These calculated values have been blurred a little, so none is exact.

For a 2-fold supercell of the (10-11) grain boundary in ruthenium containing a monovacancy at the expanded site, we find the approximate LDA (Quantum ESPRESSO, on a learned potential's structure) mean segregation energy ΔE_seg per point defect to be about 0.4 eV.
With approximate r2SCAN (Ansatz, on a learned potential's structure, mesh ang: 32), the mean segregation energy ΔE_seg per point defect for a Σ5 twist (100) grain boundary in W with C in hole 2 is about -3.51 eV.
The predicted mean segregation energy ΔE_seg per point defect for the Σ5(310) grain boundary of W doped interstitially with O at site 1, using approximate r2SCAN (VASP, on a learned potential's structure, cutoff ev: 450, mesh ang: 32, semicore: True), is about -3.0 eV.
Turning to a (31-40) grain boundary in Ru with S in hole 1, the approximate LDA (VASP, on a learned potential's structure, mesh ang: 32) mean segregation energy ΔE_seg per point defect amounts to -2.57 eV.
We consider a Σ7(123) grain boundary in W with S in hole 1, for which the approximate r2SCAN meta-GGA mean segregation energy ΔE_seg per point defect is -3.8 eV.
